{"formula": "trigonal AuFe6Pt3Ti8", "sg": "P-3m1, #164", "xc": "ML-r²SCAN", "lowest bulk plasmon energy [eV]": 13.5}
{"formula": "La3In4Ga7", "sg": "C2/m", "xc": "ML-r²SCAN", "lowest bulk plasmon energy [eV]": 12.7}
{"formula": "hexagonal AuGeSi2Zr4", "sg": "P-6m2, #187", "xc": "ML-r²SCAN", "lowest bulk plasmon energy [eV]": 16.6}
{"formula": "Y2NiPtC", "sg": "P4/mmm", "xc": "ML-r²SCAN", "lowest bulk plasmon energy [eV]": 11.9}